Calculated results with some random noise added

approximate HSE06 gives a complex of C at an interstitial site and P occupying one Si site at nearest-neighbour separation in 4H-SiC (P63mc) a ε(0/-1) referenced to the valence band edge of 2.09 eV.
approximate HSE06 predicts that the nearest-neighbour configuration of substitutional Mg on the Zr site and Ta substituting for Zr in m-ZrO2 has an equilibrium binding energy at the conduction band's bottom of 0.13 eV.
approximate r2SCAN predicts that the Si_Ti–V_Ti complex with charge -4 in TiO2 (I41/amd) (anatase) has a kinetic barrier to long-range diffusion (along [1 0 0]) of 1.97 eV.
approximate HSE06 gives substitutional N on the O sublattice paired with N replacing an O atom in α-quartz SiO2 (P3221) (remark: the host may rearrange around N_O–N_O(0); N_O–N_O(0) may not be converged) a Fermi-level-dependent binding energy at mid-gap of 0.69 eV.
approximate HSE06 gives magnesium substituting for gallium beside substitutional fluorine on the oxygen sublattice in beta-Ga2O3 (C2/m) a depth of the +1/0 level below the CBM of 3.11 eV.
approximate HSE06 predicts that a single P atom replacing Si with an empty O lattice site as its nearest neighbour in zircon-type HfSiO4 has a E(+3/+1) − E_VBM of 2.18 eV.
approximate HSE06 gives the B_Ga-Ca_Ga complex in wurtzite GaN (P63mc) a binding energy (positive if they attract) (between neutral defects) of 1.35 eV.
approximate HSE06 predicts that an empty Zn lattice site immediately neighbouring Na at a site normally held by Zn in zinc-blende ZnS (remark: the host may rearrange around Na_Zn–v_Zn(0); Na_Zn–v_Zn can rearrange into a lower defect; the host may rearrange around v_Zn(+1)) has a binding energy (positive if they attract) (Fermi level at the valence band's top) of 1.42 eV.
approximate HSE06 predicts that Al on Si's site next to Te on Si's site in diamond cubic Si (Fd-3m) has a binding energy evaluated at mid-gap of 1.25 eV.
approximate HSE06 gives one O atom in place of a host N atom with the O_N substitutional defect as its nearest neighbour in hexagonal BN a transition level above valence band (+2/+1) of 3.61 eV.
approximate HSE06 predicts that Ge_i with charge +2 in WSe2 (bulk 2H) (remark: r2SCAN's barrier changed by -0.14 eV from the smaller supercell to the larger, so it may not be converged in the cell's size) has a kinetic barrier to long-range diffusion (within the (0 0 1) plane) of 0.95 eV.
approximate HSE06 gives the nearest-neighbour configuration of a single H interstitial and P occupying one Si site in zircon, ZrSiO4 a binding energy (positive if they attract) (between neutral defects) of 2.9 eV.